# A fitted model's guesses for materials that may not exist

Formula & Symmetry & Method & Result \\
\hline
Ba3NiSb2O9 & P63mc & ML-r²SCAN+U & hole mass 3.8 m_e \\
CsSc(SeO3)2 & P63mc & ML-r²SCAN+rVV10 & hole mass 3.16 m_e \\
C$_{15}$H$_{22}$N$_{2}$ & P2$_{1}$ & ML-r²SCAN+rVV10 & hole mass 9.1 m_e \\
C14H20N2O & P-1 & ML-r²SCAN+rVV10, averaged at 300 K & mean hole mass 10.2 mₑ \\